triclinic Ba3La2NiO7 [P-1]
functional: ML-r2SCAN
ε(0): 31.3

trigonal Y2Sc6Po3SeS8 [P-3m1]
functional: ML-r²SCAN+rVV10
average electron effective mass: 0.72 m₀

AsTeBa [C2/m], As vacancy, in the growth that favours it most
functional: ML-r²SCAN+rVV10 with HSE06 band edges
remark: further charges may be stable
E_form (EF at midgap): 0.97 eV

tetragonal Sr2GaNbO6 [I4/m], Ru incorporated on the Nb sublattice, in the growth that favours it most
functional: ML-r²SCAN with HSE06 band edges
remark: further charges may be stable
E_form (EF at midgap): -0.41 eV

Rh (111)/CaTiO3 (001) interface
functional: ML-r²SCAN+rVV10 with HSE06 band edges
electron barrier height: 0.51 eV

NbW on amorphous HfO2
functional: ML-r2SCAN
remark: a learned potential made the glass; this method failed a lab check
effective work function: 3.77 eV

monoclinic BaLaAlSe4 [P21/m]
functional: ML-r²SCAN and r²SCAN+rVV10
ε(0): 16.1

P4/mbm Nb3B2 (100) grown on Pm-3n W (100)
functional: ML-r²SCAN+rVV10
remark: this method failed a lab check
interfacial work of separation: 5.97 J/m²

HgxZn1−xTe (x = 0.5625)/InAs on GaSb(001)
functional: ML-HSE06 + spin-orbit coupling
remark: this method failed a lab check
conduction-band offset (InAs minus Hg0.5625Zn0.4375Te): -0.61 eV

monoclinic Sr2Zr3O8 [C2/m]
functional: ML-r²SCAN+rVV10
remark: without LO-TO splitting
top zone-centre optical mode: 657 cm-1

tetragonal Np3B14H54 [P42/mnm]
functional: ML-r²SCAN+rVV10
average electron effective mass: 18.3 m₀

amorphous Zn0.9Hf0.1O1.1 on 3C-SiC
functional: ML-r²SCAN with hybrid band edges
remark: a learned potential made the glass; this method failed a lab check
conduction-band offset (Zn0.9Hf0.1O1.1 minus 3C-SiC): 0.01 eV